Surrogate-model predictions

Within estimated HSE06, a complex of a vacancy on the Ga site and a Be_i interstitial in alpha-GaN (remark: shallow levels aren't counted) is found to have an energy of the +2/+1 transition below the conduction band bottom of 3.18 eV.

Within ML-estimated HSE06, Ga on O's site next to interstitial Mn in HfZrO4 [Pc] (an ordered alloy) (remark: shallow levels aren't counted) is found to have an energy of the +4/+2 transition below the conduction band bottom of 3.17 eV.

The 1NN complex of an interstitial F atom with In substituting for Al in theta-Al2O3 was studied in ML-predicted HSE06 (remark: shallow levels aren't counted), where its +1/0 thermodynamic level below the CBM equals 6.03 eV.

Within ML-HSE06, a complex of Se substituting for O and a Ge vacancy in rutile GeO2 (remark: shallow levels aren't counted) is found to have a CBM-referenced depth of ε(+4/+3) of 3.24 eV.